Learned estimates of DFT results (not calculations)

Within an ML model of a learned potential, S$_{15}$Sb$_{11}$Se$_{63}$Si$_{11}$ glass is found to have a density of 3.82 g/cm3.